Machine-learning estimates, not calculations

With estimated hybrid DFT (HSE06), we obtain for the Al$_{\mathrm{La}}$–Ta$_{\mathrm{La}}$ center in A-lanthanum oxide an E$_{bind}$ (positive means attraction) for (Al$_{\mathrm{La}}$-Ta$_{\mathrm{La}}$)$^{2-}$ from Al$_{\mathrm{La}}^{-}$ + Ta$_{\mathrm{La}}^{-}$ of 0.38 eV.

With ML-predicted hybrid DFT (HSE06), we obtain for the Cu$_{\mathrm{i}}$–N$_{\mathrm{i}}$ center in cubic calcium fluoride (Fm$\bar{3}$m) (remark: shallow levels aren't counted) a (4+/3+) CTL above the VBM of 1.68 eV.

With surrogate hybrid DFT (HSE06), we obtain for the Be$_{\mathrm{Al}}$–Cl$_{\mathrm{i}}$ center in rhombohedral perovskite lanthanum aluminate (remark: shallow levels aren't counted) a (2+/+) CTL above the VBM of 0.58 eV.

With ML-hybrid DFT (HSE06), we obtain for N on O's site next to a vacancy of O in monoclinic HfO2 (P21/c) an E$_{bind}$ (positive means attraction) for Fermi level in the middle of the gap of 0.85 eV.

Calculations on the Li$_{\mathrm{Ga}}$–Se$_{\mathrm{P}}$ center in zinc-blende gallium phosphide with ML-hybrid DFT (HSE06) yield an E$_{bind}$ (positive means attraction) for (Li$_{\mathrm{Ga}}$-Se$_{\mathrm{P}}$)$^{-}$ from Li$_{\mathrm{Ga}}^{2-}$ + Se$_{\mathrm{P}}^{+}$ of 1.23 eV.

With ML-hybrid DFT (HSE06), we obtain for the As$_{\mathrm{C}}$–Zn$_{\mathrm{C}}$ center in 4H-silicon carbide an E$_{bind}$ (positive means attraction) for (As$_{\mathrm{C}}$-Zn$_{\mathrm{C}}$)$^{0}$ from As$_{\mathrm{C}}^{+}$ + Zn$_{\mathrm{C}}^{-}$ of 0.51 eV.

Calculations on the W$_{\mathrm{Al}}$–V$_{\mathrm{As}}$ center in zinc-blende aluminum arsenide (F$\bar{4}$3m) with surrogate hybrid DFT (HSE06) yield an E$_{bind}$ (positive means attraction) for (W$_{\mathrm{Al}}$-V$_{\mathrm{As}}$)$^{0}$ from W$_{\mathrm{Al}}^{+}$ + V$_{\mathrm{As}}^{-}$ of 1.79 eV.

With surrogate DFT (r2SCAN), we obtain for interstitial hafnium (Hf$_{\mathrm{i}}$) diffusion in orthorhombic disilicon dinitride oxide (+4 charge state) a migration barrier of 1.51 eV.

Calculations on diffusion of yttrium-site lithium via yttrium vacancies in bixbyite yttrium oxide (-5 charge state) with ML-DFT (r2SCAN) yield a migration barrier of 1.93 eV.

Calculations on Re on B's site next to Si on B's site in h-BN (P63/mmc) with surrogate hybrid DFT (HSE06) (remark: shallow levels aren't counted) yield a (2+/+) CTL above the VBM of 2.03 eV.

With ML-hybrid DFT (HSE06), we obtain for Te on N's site next to a vacancy of Si in beta-Si3N4 (P63/m) an E$_{bind}$ (positive means attraction) for (Te$_{\mathrm{N}}$-V$_{\mathrm{Si}}$)$^{0}$ from Te$_{\mathrm{N}}^{+}$ + V$_{\mathrm{Si}}^{-}$ of 6.03 eV.

With surrogate hybrid DFT (HSE06), we obtain for Sc on Si's site next to a vacancy of O in HfSiO4 (I41/amd) an E$_{bind}$ (positive means attraction) for (Sc$_{\mathrm{Si}}$-V$_{\mathrm{O}}$)$^{3-}$ from Sc$_{\mathrm{Si}}^{-}$ + V$_{\mathrm{O}}^{2-}$ of -0.36 eV.

With estimated hybrid DFT (HSE06), we obtain for La on Zr's site next to Zn on Zr's site in HfZrO4 (Pc) (an ordered alloy) an E$_{bind}$ (positive means attraction) for (La$_{\mathrm{Zr}}$-Zn$_{\mathrm{Zr}}$)$^{-}$ from La$_{\mathrm{Zr}}^{-}$ + Zn$_{\mathrm{Zr}}^{0}$ of 0.93 eV.

With surrogate hybrid DFT (HSE06), we obtain for the Ca$_{\mathrm{B}}$–Si$_{\mathrm{B}}$ center in cubic boron arsenide (remark: shallow levels aren't counted) a (+/0) CTL above the VBM of 0.24 eV.

With ML-predicted hybrid DFT (HSE06), we obtain for the Zr$_{\mathrm{Zn}}$–Mn$_{\mathrm{i}}$ center in wurtzite zinc oxide (P6$_3$mc) an E$_{bind}$ (positive means attraction) for (Zr$_{\mathrm{Zn}}$-Mn$_{\mathrm{i}}$)$^{2+}$ from Zr$_{\mathrm{Zn}}^{2+}$ + Mn$_{\mathrm{i}}^{0}$ of 0.17 eV.

Calculations on interstitial chromium (Cr$_{\mathrm{i}}$) diffusion in diamond-cubic silicon (+1 charge state) with ML-predicted hybrid DFT (HSE06) yield a migration barrier of 0.72 eV.

Calculations on diffusion of yttrium-site iron via yttrium vacancies in rhombohedral yttrium oxyfluoride (-4 charge state) with ML-predicted DFT (r2SCAN) yield a migration barrier of 2.69 eV.

With ML-estimated hybrid DFT (HSE06), we obtain for C on Ga's site next to N on As's site in zinc-blende GaAs (F-43m) (remark: shallow levels aren't counted) a (0/-) CTL above the VBM of 0.98 eV.

Calculations on the Sn$_{\mathrm{In}}$–Te$_{\mathrm{O}}$ center in bixbyite indium oxide (Ia$\bar{3}$) with estimated hybrid DFT (HSE06) yield an E$_{bind}$ (positive means attraction) for (Sn$_{\mathrm{In}}$-Te$_{\mathrm{O}}$)$^{5+}$ from Sn$_{\mathrm{In}}^{+}$ + Te$_{\mathrm{O}}^{4+}$ of -1.35 eV.

With ML-predicted hybrid DFT (HSE06), we obtain for the Sn$_{\mathrm{Ge}}$–V$_{\mathrm{O}}$ center in rutile germanium dioxide (remark: shallow levels aren't counted) a (2+/0) CTL above the VBM of 2.17 eV.

Calculations on the F$_{\mathrm{O}}$–Mo$_{\mathrm{Zr}}$ center in monoclinic zirconia with surrogate hybrid DFT (HSE06) yield an E$_{bind}$ (positive means attraction) for (F$_{\mathrm{O}}$-Mo$_{\mathrm{Zr}}$)$^{3+}$ from F$_{\mathrm{O}}^{+}$ + Mo$_{\mathrm{Zr}}^{2+}$ of -0.44 eV.

With ML-hybrid DFT (HSE06), we obtain for the W$_{\mathrm{Ga}}$–Ga$_{\mathrm{i}}$ center in wurtzite gallium nitride an E$_{bind}$ (positive means attraction) for (W$_{\mathrm{Ga}}$-Ga$_{\mathrm{i}}$)$^{4+}$ from W$_{\mathrm{Ga}}^{+}$ + Ga$_{\mathrm{i}}^{3+}$ of -0.65 eV.

Calculations on the Li$_{\mathrm{W}}$–Se$_{\mathrm{i}}$ center in 2H-tungsten diselenide with surrogate hybrid DFT (HSE06) (remark: shallow levels aren't counted) yield a (3-/4-) CTL above the VBM of 1.38 eV.

Calculations on the Si$_{\mathrm{Ti}}$–V$_{\mathrm{Sr}}$ center in tetragonal strontium titanate (I4/mcm) with ML-predicted hybrid DFT (HSE06) (remark: shallow levels aren't counted) yield a (0/2-) CTL above the VBM of 0.67 eV.

Calculations on interstitial arsenic (As$_{\mathrm{i}}$) diffusion in tetragonal tin monoxide (-1 charge state) with ML-estimated hybrid DFT (HSE06) yield a migration barrier of 0.93 eV.

With estimated hybrid DFT (HSE06), we obtain for diffusion of oxygen-site tellurium via oxygen vacancies in rutile titanium dioxide (+2 charge state) a migration barrier of 2.14 eV.

With estimated DFT (r2SCAN), we obtain for Ga migration by the vacancy mechanism in BeO (P63mc) (wurtzite, on Be's site, paired with a vacancy of Be, charge -1) a migration barrier of 1.99 eV.

Calculations on diffusion of zinc-site tantalum via zinc vacancies in zinc-blende ZnTe (+1 charge state) with ML-estimated hybrid DFT (HSE06) yield a migration barrier of 1.62 eV.

Calculations on Al on W's site next to Se on S's site in 2H-WS2 (P63/mmc) with ML-estimated hybrid DFT (HSE06) yield an E$_{bind}$ (positive means attraction) for (Al$_{\mathrm{W}}$-Se$_{\mathrm{S}}$)$^{2-}$ from Al$_{\mathrm{W}}^{2-}$ + Se$_{\mathrm{S}}^{0}$ of 0 eV.

With ML-DFT (r2SCAN), we obtain for In migration by the interstitial mechanism in ZrSiO4 (I41/amd) (zircon-type, charge +1) a migration barrier of 0.16 eV.

Calculations on the Be$_{\mathrm{i}}$–F$_{\mathrm{i}}$ center in diamond-cubic germanium with estimated hybrid DFT (HSE06) (remark: shallow levels aren't counted) yield a (+/-) CTL above the VBM of 0.69 eV.

Calculations on interstitial calcium (Ca$_{\mathrm{i}}$) diffusion in cuprite cuprous oxide (+2 charge state) with estimated DFT (r2SCAN) yield a migration barrier of 0.33 eV.